# Properties predicted by machine learning for known or invented materials (not calculations)

ML-hybrid DFT (HSE06) run on (101)-oriented CuGe2GaS4 surface (No. 121), from the bulk band edges finished: ionization energy = 5.4 eV
ML-hybrid DFT (HSE06) run on Tl2InTaS5 (Pnma), (010) surface, from the bulk band edges finished: ionization energy = 5.5 eV
ML-hybrid DFT (HSE06) run on Ni2SrMoO6 (P21/c), (001) surface, from the bulk band edges finished: ionization energy = 6.0 eV
ML-hybrid DFT (HSE06) run on (012)-oriented TiSr2CdO5 surface (No. 71), from the bulk band edges finished: ionization energy = 5.3 eV
ML-hybrid DFT (HSE06) run on C3H8N10O4 (P-1), (011) surface, from the bulk band edges finished: ionization energy = 7.4 eV
ML-r²SCAN+rVV10 run on (10-1)-oriented HfBaBr6 surface (No. 12), from the bulk band edges finished: ionization energy = 7.2 eV
ML-hybrid DFT (HSE06) run on (111)-oriented TaLaSr2O6 surface (No. 12), from the bulk band edges finished: ionization energy = 6.5 eV
ML-hybrid DFT (HSE06) run on (100)-oriented SbMnO5As surface (No. 2), from the bulk band edges finished: ionization energy = 6.1 eV
ML-hybrid DFT (HSE06) run on (10-10)-oriented NbPr3O4Cl6 surface (No. 176), from the bulk band edges (remark: 4f levels left out) finished: ionization energy = 9.3 eV
ML-hybrid DFT (HSE06) run on (11-20)-oriented BeLiNaS2 surface (No. 156), from the bulk band edges finished: ionization energy = 5.6 eV
ML-hybrid DFT (HSE06) run on (010)-oriented Bi2Sn3Na3O6F9 surface (No. 13), from the bulk band edges finished: ionization energy = 7.7 eV
ML-hybrid DFT (HSE06) run on RbRa2BiO5 (Immm), (103) surface, from the bulk band edges finished: ionization energy = 5.0 eV